Estimates for ideal, clean interfaces

cubic Mg2Ge(111)/trigonal CaMg2As2(0001)
functional: ML-r2SCAN+rVV10
work of separation (WoS): 1.56 J/m²

cubic HfW2(110)/cubic Li3Sb(110)
functional: ML-r2SCAN+rVV10
remark: this method failed a lab check: work of separation
work of separation (WoS): 2.11 J/m²

hexagonal MgB2(10-10)/tetragonal TlInTe2(110)
functional: ML-r2SCAN+rVV10
remark: this method failed a lab check: work of separation
work of separation (WoS): 1.5 J/m²

hexagonal Mg(10-11)/rhombohedral LiCoO2(0001)
functional: ML-r2SCAN+rVV10
remark: this method failed a lab check: work of separation
work of separation (WoS): 0.45 J/m²